# Neural-network predictions for real and hypothetical materials

Formula  Symmetry  Functional  vt [km/s]
Y4PtTe5  P4/mmm  ML-r2SCAN  2.07
TaPd₂La₂  P4/mbm, no. 127  ML-r2SCAN+rVV10  1.57